A machine-learned model estimated all of the following values to approximate the stated functional; they are not calculations or measurements. Some random noise has been added.

The predicted incremental binding energy (separate cluster and interstitial minus the combined complex, all neutral) for germanium containing one Ta atom in an interstitial position attached to a vacancy with two As on neighbouring lattice sites, using ML-HSE06, is 2.7 eV.
ML-HSE06 | the 1NN complex of the Cu interstitial with the Cl interstitial in 3C-SiC | association energy (energy released on pairing, with all species neutral) | 1.3 eV
Turning to the Ru_i defect at the interface of Er5Si3 on Si(111) (remark: an idealized interface), the ML-r2SCAN dopant segregation energy (positive if the dopant prefers the semiconductor interior to every interface site) amounts to about -2.2 eV.
Checked the ML-r2SCAN relaxed separation work (lower of the values for leaving the impurity on the film or on the substrate) for the Al(001)/Ga2O3(010) (β-gallia structure) interface after the addition of 1.3e15 C atoms per square centimetre (remark: not checked against measurements) and got 1.4 J/m2.
Note that the ML-HSE06 total binding energy for a cluster of three Sn and one Al substituted next to a vacancy in germanium (remark: all defects neutral) is 2.5 eV.
If ML-r2SCAN is used for interstitial Ta where Pb meets Si(111) (remark: an idealized interface), the resulting minimum segregation energy (interface minus semiconductor interior, at the most favourable site) is -1.0 eV.
Result for substitutional Nb adjacent to a substitutional Ga atom in silicon, ML-HSE06 level, neutral-pair binding energy: about 0.47 eV.
Within the ML-r2SCAN approximation, the segregation energy (minimum dopant energy over interface sites minus its energy within the semiconductor) for the N_Si substitutional defect where ScIr meets Si(111) (remark: an idealized interface) takes the value -2.8 eV.
Turning to the Zn interstitial placed at the Mo3Ga-on-Si(110) interface (remark: an idealized interface), the ML-r2SCAN segregation energy per dopant atom amounts to -1.5 eV.
Q: What is the ML-HSE06 pair binding energy (energy of the isolated neutral defects minus that of the neutral pair) for the first-neighbour pair formed by Be on a host lattice site and one Li atom in an interstitial position in silicon? A: 1.7 eV.
